## amorphous Si54W46 oxide
ML-r²SCAN+rVV10 results
remark: a learned potential made the glass
energy of formation ΔE_f: -2.53 eV per atom

## Au0.55Co0.23Si0.16P0.06 metallic glass
ML-r2SCAN meta-GGA results
remark: a learned potential made the glass
energy of formation ΔE_f: -0.02 eV per atom

## amorphous Ag73Ge17Ta5W5 oxide
ML-r²SCAN+rVV10 results
remark: a learned potential made the glass
energy of formation ΔE_f: -1.21 eV per atom

## amorphous Zn71Bi19In10 oxide
ML-r²SCAN+rVV10 results
remark: a learned potential made the glass
energy of formation ΔE_f: -1.50 eV per atom

## a-Y0.39As0.39Se0.22
ML-r²SCAN+rVV10 results
remark: a learned potential made the glass
energy of formation ΔE_f: -1.36 eV per atom

## Ni0.74Ta0.16B0.1 metallic glass
ML-r2SCAN meta-GGA results
remark: a learned potential made the glass
energy of formation ΔE_f: -0.13 eV per atom

## amorphous Sr73Co27 oxide
ML-r²SCAN+rVV10 results
remark: a learned potential made the glass
energy of formation ΔE_f: -2.63 eV per atom

## a-Si0.48Hf0.37Y0.15Ox
ML-r²SCAN+rVV10 results
remark: a learned potential made the glass
energy of formation ΔE_f: -3.35 eV per atom

## a-BH (atomic ratio B:H = 71:29, density 1.620 g/cm³)
ML-r²SCAN+rVV10 results
remark: a learned potential made the glass
energy of formation ΔE_f: 0.11 eV per atom

## amorphous tellurium magnesium oxynitride (Te0.59Mg0.41O0.489N0.734)
ML-r²SCAN+rVV10 results
remark: a learned potential made the glass
energy of formation ΔE_f: -0.87 eV per atom

## a-Zr0.75La0.14Ta0.11Ox
ML-r²SCAN+rVV10 results
remark: a learned potential made the glass
energy of formation ΔE_f: -3.63 eV per atom

## a-W0.69Pb0.31Ox
ML-r²SCAN+rVV10 results
remark: a learned potential made the glass
energy of formation ΔE_f: -2.18 eV per atom